Estimated by a model fitted to DFT

[ML-predicted HSE06] α-quartz silica in P3221, No. 154, Re-vacancy pair (Re_Si–Va_Si): E_bind for Re_Si[+1] + Va_Si[0] -> (Re_Si–Va_Si)[+1] (isolated defects minus complex) = 2.42 eV
[ML-HSE06] A-lanthanum oxide, Ca-P pair (Ca_La–P_La): E_bind for neutral pair from neutral constituents (isolated defects minus complex) = 2.82 eV
[surrogate r2SCAN] cuprite cuprous oxide in Pn-3m, No. 224, interstitial vanadium diffusion, charge state +2: migration barrier = 0.97 eV
[surrogate HSE06] monoclinic HfO2 in P21/c, I on O's site next to Sc on Hf's site: E_bind for I_O[+5] + Sc_Hf[-1] -> (I_O–Sc_Hf)[+4] (isolated defects minus complex) = 2.03 eV
[ML-predicted HSE06] corundum (alumina), Fe-Sc pair (Fe_Al–Sc_Al): E_bind for Fermi level at the conduction band minimum (isolated defects minus complex) = 0.26 eV
[surrogate HSE06] rutile tin dioxide, Nb-Si pair (Nb_Sn–Si_O): E_bind for Nb_Sn[+1] + Si_O[+6] -> (Nb_Sn–Si_O)[+7] (isolated defects minus complex) = -1.17 eV
[ML-predicted r2SCAN] zinc-blende gallium antimonide in F-43m, No. 216, vacancy-assisted diffusion of substitutional Hf on Ga sites, charge state +4: migration barrier = 1.91 eV
[ML-estimated HSE06] beta-silicon nitride, La-O pair (La_Si–O_N): E_bind for La_Si[-1] + O_N[-1] -> (La_Si–O_N)[-2] (isolated defects minus complex) = 0.6 eV
[surrogate HSE06] zinc-blende indium phosphide, Cd-Ni pair (Cd_In–Ni_i) (remark: shallow levels aren't counted): (+1/0) charge transition level below the CBM = 0.74 eV
[ML-r2SCAN] bulk 2H-molybdenum disulfide in P63/mmc, No. 194, interstitial Cl (Cl_i) diffusion, charge state +1: migration barrier = 0.58 eV
[ML-estimated r2SCAN] orthorhombic disilicon dinitride oxide in Cmc21, No. 36, interstitial Pd (Pd_i) diffusion, charge state +2: migration barrier = 0.76 eV
[surrogate HSE06] c-indium oxide, As-vacancy pair (As_In–Va_O): E_bind for Fermi level at the conduction band minimum (isolated defects minus complex) = 1.09 eV
[ML-HSE06] zinc-blende gallium arsenide, Cl-Re pair (Cl_As–Re_Ga) (remark: shallow levels aren't counted): (+2/+1) charge transition level below the CBM = 0.7 eV
[surrogate HSE06] B4 zinc oxide, P-S pair (P_Zn–S_O): E_bind for P_Zn[+3] + S_O[0] -> (P_Zn–S_O)[+3] (isolated defects minus complex) = -0.08 eV
[ML-predicted HSE06] c-silicon, Se-Fe pair (Se_Si–Fe_i): E_bind for Se_Si[+1] + Fe_i[+1] -> (Se_Si–Fe_i)[+2] (isolated defects minus complex) = 0.16 eV
[ML-estimated HSE06] α-quartz germanium dioxide in P3121, No. 152, interstitial H (H_i) diffusion, charge state -1: migration barrier = 0.63 eV
[estimated HSE06] BN in F-43m, Cl on N's site next to Si on B's site: E_bind for Cl_N[0] + Si_B[-1] -> (Cl_N–Si_B)[-1] (isolated defects minus complex) = 1.99 eV
[estimated HSE06] ceria (CeO2) in Fm-3m, No. 225, Zr-Cu pair (Zr_Ce–Cu_i): E_bind for Zr_Ce[+1] + Cu_i[+2] -> (Zr_Ce–Cu_i)[+3] (isolated defects minus complex) = 0.5 eV
[ML-predicted HSE06] 2H-tungsten disulfide, C-P pair (C_S–P_W) (remark: shallow levels aren't counted): (-1/-2) charge transition level above the VBM = 1.34 eV
[ML-HSE06] IGZO in P2/m, No. 10, Li-Sr pair (Li_Zn–Sr_Zn), an ordered alloy: E_bind for Li_Zn[-1] + Sr_Zn[0] -> (Li_Zn–Sr_Zn)[-1] (isolated defects minus complex) = 0.15 eV
[ML-estimated HSE06] monoclinic gallium oxide, Ca-N pair (Ca_Ga–N_i): E_bind for Ca_Ga[-1] + N_i[0] -> (Ca_Ga–N_i)[-1] (isolated defects minus complex) = 0.24 eV
[ML-r2SCAN] zinc-blende aluminum arsenide in F-43m, No. 216, interstitial B (B_i) diffusion, charge state +3: migration barrier = 0.83 eV
[ML-estimated HSE06] wurtzite gallium nitride in P63mc, No. 186, Li-vacancy pair (Li_Ga–Va_Ga) (remark: shallow levels aren't counted): (-3/-4) charge transition level above the VBM = 2.61 eV
[ML-estimated HSE06] bixbyite yttrium oxide, As-vacancy pair (As_O–Va_Y) (remark: shallow levels aren't counted): (-3/-4) charge transition level below the CBM = 1.4 eV